Machine-learning estimates, not calculations

estimated r²SCAN+rVV10 gives a film of hexagonal Si3N4(0001) on ε-GaSe(0001) an ideal work of separation of 0.4 J/m².